ML estimates for known or invented materials (not first-principles results).

With ML-HSE06, we obtain for ordered Mg0.75Zn0.25Se (1 1 1) (P-43m) (from the bulk band edges) an ionization potential of 6.63 eV.
Calculations on InO3W (1 2 2) (P-1) (from the bulk band edges) with ML-r2SCAN yield an ionization potential of 4.73 eV.
Calculations on CsF3Ni (11-20) (P6_3/mmc) (from the bulk band edges) with ML-HSE06 yield an ionization potential of 8.17 eV.
Calculations on CoMgO4Sn (0 0 1) (Imma) (from the bulk band edges) with ML-HSE06 yield an ionization potential of 6.43 eV.
Calculations on Bi4Ni4Zr3 (2 1 1) (P-43m) (from the bulk band edges) with ML-HSE06 yield an ionization potential of 4.27 eV.
Calculations on the (010) surface of TiCSbO6 (P-1) (from the bulk band edges) with ML-HSE06 yield an ionization potential of 7.95 eV.
Calculations on the (100) surface of Sr3AlN3 (P21/c) (from the bulk band edges) with ML-r2SCAN yield an ionization potential of 1.86 eV.
With ML-r2SCAN+rVV10, we obtain for Al4CuInS8 (2 1 0) (F-43m) (from the bulk band edges) an ionization potential of 5.86 eV.
With ML-HSE06, we obtain for the (111) surface of NaBaHgSb (Cm) (from the bulk band edges) an ionization potential of 3.22 eV.
Calculations on the (0001) surface of Ba3FeNb2O9 (P-3m1) (from the bulk band edges) with ML-r2SCAN+U yield an ionization potential of 2.95 eV.
With ML-HSE06, we obtain for the (311) surface of Bi3CuS5 (C2/m) (from the bulk band edges) an ionization potential of 5.07 eV.
Calculations on the (411) surface of Y4C3 (I-43d) (from the bulk band edges) with ML-HSE06 yield an ionization potential of 3.12 eV.
Calculations on Fe15O16 (0 0 1) (P1) (from the bulk band edges) with ML-r2SCAN+U yield an ionization potential of 4.48 eV.
Calculations on O5Si2Sr (3 1 -3) (C2/c) (from the bulk band edges) with ML-HSE06 yield an ionization potential of 8.00 eV.
With ML-HSE06, we obtain for O7Rb2Sn3 (1 0 1) (P-1) (from the bulk band edges) an ionization potential of 6.24 eV.
Calculations on Ba2Se4SnSr (1 1 1) (P2/m) (from the bulk band edges) with ML-HSE06 yield an ionization potential of 4.24 eV.